crystal; symmetry; theory; remark; result
Cd0.375Hg0.625Te/Cd0.9375Hg0.0625Te, (110) orientation, at the in-plane lattice constant of CdTe; -; ML-HSE06+SOC; this method failed a lab check; electron barrier from Hg0.625Cd0.375Te into Hg0.0625Cd0.9375Te 0.68 eV
ReCaO3; R-3c; ML-PBEsol+U; -; ion-clamped dielectric constant 8.4